Q: What does ML-r2SCAN+rVV10 with HSE06 band edges give for Sn(100) [I4₁/amd]/BeTe(110) [F-43m] (remark: this method failed a lab check)?
A: The n-SBH is 1.58 eV.

Task: estimate the ML-r2SCAN+rVV10 with HSE06 band edges result for TiAl(101) [P4/mmm]/LaSF(001) [P4/nmm] (remark: this method failed a lab check).
Answer: n-SBH -0.27 eV

Task: estimate the ML-r2SCAN+rVV10 with HSE06 band edges result for AuSn(0001) [P6₃/mmc]/Ca₂Nb₂O₇(110) [Fd-3m] (remark: this method failed a lab check).
Answer: n-SBH 0.58 eV

Task: estimate the ML-r2SCAN+rVV10 with HSE06 band edges result for ScPd₃(100) [Pm-3m]/GeSe(100) [Pnma] (remark: this method failed a lab check).
Answer: n-SBH 0.49 eV

Q: What does ML-r2SCAN+rVV10 with HSE06 band edges give for TaIr₃(100) [Pm-3m]/Gd₃NbO₇(010) [Cmcm] (remark: this method failed a lab check; 4f levels left out)?
A: The n-SBH is 1.79 eV.

Task: estimate the ML-r2SCAN+rVV10 with HSE06 band edges result for Nb₅Se₄(110) [I4/m]/C(110) [Fd-3m], fit 3 (remark: this method failed a lab check).
Answer: n-SBH 4.10 eV

Q: What does ML-r2SCAN+rVV10 with HSE06 band edges give for AuZn(110) [Pm-3m]/InS(100) [Pnnm] (remark: this method failed a lab check)?
A: The n-SBH is 0.06 eV.

Q: What does ML-r2SCAN+rVV10 with HSE06 band edges give for Cu(100) [Fm-3m]/BP(110) [F-43m] (remark: this method failed a lab check)?
A: The n-SBH is 1.28 eV.